ML-r2SCAN gives ErPt2 on Ga2AsP(110) an areal energy density of the interface of 0.46 J/m². ML-r2SCAN predicts that a Lu<sub>2</sub>MgO<sub>4</sub>(110) slab [Fd-3m] has an E<sub>ad</sub> of F using r²SCAN of -0.96 eV. ML-r2SCAN+rVV10 gives GeIn<sub>6</sub>F<sub>8</sub> [F-43m] a formation energy per atom of -1.91 eV atom⁻¹. ML-r2SCAN gives an amorphous SiO<sub>2</sub>/HfO<sub>2</sub> stack with a layer of beryllium oxide at a cation areal density of 3.6×10¹⁴ cm⁻² (remark: a learned potential made the glass; this method failed a lab check; the HfO2 is largely crystalline) a change in threshold voltage of 0.054 V.